{"compound": "triclinic MnO₈SbSe₂", "space_group": "#2", "method": "ML-r2SCAN shifted to the HSE06 gap", "refractive index at 589 nm": 2.01}